Surrogate-model predictions

[ML-predicted HSE06] wurtzite ZnO, single As atom replacing Zn next to the F interstitial: binding energy, neutral complex from neutral partners = 2.81 eV
[ML-HSE06] Hf0.5Zr0.5O2 in hafnia's polar orthorhombic form, with Hf and Zr in alternate (001) planes, As on the O sublattice with substitutional N on the O site as its nearest neighbour: complex binding energy with E_F at the conduction band's bottom = -0.06 eV
[ML-estimated HSE06] alpha-quartz SiO2, complex of Lu on the Si sublattice and Ga occupying one O site at nearest-neighbour separation: binding energy (positive if they attract) (Ga_O(-1) + Lu_Si(-1) → Ga_O–Lu_Si(-2)) = -0.87 eV
[ML-estimated HSE06] cubic In2O3, Ca on In's site next to S on O's site: charge-conserving binding energy for Ca_In(-1) + S_O(+6) → Ca_In–S_O(+5) = 3.08 eV
[ML-estimated HSE06] diamond cubic Si, S_Si-Fe_i complex: complex binding energy with E_F at the conduction band's bottom = 0.96 eV
[ML-estimated HSE06] wurtzite GaN [P63mc], nearest-neighbour configuration of the As_N substitutional defect and an extra K atom between lattice sites: pair binding energy for a Fermi level at the valence band's top = -0.16 eV
[surrogate HSE06] 4H-SiC, As occupying one Si site and the Au_C substitutional defect side by side: binding energy at E_F = the conduction band's bottom = 2.11 eV
[surrogate HSE06] monoclinic ZrO2 [P21/c], Ca on Zr's site next to Mg on Zr's site: association energy for Ca_Zr(-2) + Mg_Zr(-2) → Ca_Zr–Mg_Zr(-4) = -0.58 eV
[estimated HSE06] bulk 2H-WSe2, K_i defect paired with substitutional W on the Se site at nearest-neighbour distance: binding energy for all-neutral constituents = -0.05 eV
[ML-predicted HSE06] wurtzite AlN [P63mc], nearest-neighbor pair of Sn at an Al site and Cd replacing an Al atom: binding energy of the pair in charge state 0 = 0.55 eV
[surrogate HSE06] sinoite (Si2N2O), S at a site normally held by O immediately neighbouring substitutional P on the Si site: binding energy (positive if they attract) (P_Si(-3) + S_O(0) → P_Si–S_O(-3)) = 1.41 eV
[ML-predicted HSE06] A-type La2O3, As substituting for O immediately neighbouring the Na-on-La substitution: binding energy, neutral complex from neutral partners = 3.88 eV
[ML-HSE06] quartz-type GeO2, first-neighbour pair formed by the N interstitial and Ti on the Ge sublattice: binding energy associated with Ti_Ge(0) + N_i(0) → Ti_Ge–N_i(0) = 0.42 eV
[ML-HSE06] zinc-blende GaP, Se_P-W_Ga pair: stabilization energy of the pair in Se_P(+1) + W_Ga(0) → Se_P–W_Ga(+1) = 0.32 eV
[estimated HSE06] monoclinic HfO2 [P21/c], complex of Y replacing a Hf atom and a Li_i interstitial: defect-pair binding energy for Y_Hf(0) + Li_i(+1) → Y_Hf–Li_i(+1) = 0.13 eV
[surrogate HSE06] diamond, Au on C's site next to Be on C's site: complex binding energy, Au_C(-1) + Be_C(-1) → Au_C–Be_C(-2) = 3.15 eV